Surrogate-model predictions

With ML-predicted r2SCAN+rVV10, we obtain for SrMoO4 (001) with an Al3Sc (111) overlayer (remark: this method failed a lab check: a work of adhesion's change between two substrates) a W_sep of 0.9 J/m2. Calculations on a C15 PrPt2 (111)/orthorhombic YSi (111) stack with ML-predicted r2SCAN+rVV10 yield a W_sep of 2.6 J/m2. With ML-predicted r2SCAN+rVV10, we obtain for CuAu(101) on ZnO(11−20) (wurtzite structure) (remark: this method failed a lab check: a work of adhesion's change between two substrates) a W_sep of 1.17 J/m2. Calculations on a rutile-type RuO2 (100)/face-centered cubic Al (110) stack with ML-predicted r2SCAN+rVV10 yield a W_sep of 5.46 J/m2. Calculations on a tetragonal CoPt (101)/orthorhombic PdS2 (001) stack with ML-predicted r2SCAN+rVV10 (remark: this method failed a lab check: work of separation) yield a W_sep of 1.23 J/m2. Calculations on a tetragonal Mo5Ge3 (101)/orthorhombic AlGaN2 (100) [wurtzite (11-20)] stack with ML-predicted r2SCAN+rVV10 (remark: this method failed a lab check: work of separation) yield a W_sep of 2.52 J/m2. With ML-predicted r2SCAN+rVV10, we obtain for I-4 Ni3P(110) on P4/mmm MnPt(001) a W_sep of 3.36 J/m2. Calculations on P6222 TaGe2(0001) on R-3 MgTiO3(0001) with ML-predicted r2SCAN+rVV10 (remark: this method failed a lab check: work of separation) yield a W_sep of 1.3 J/m2.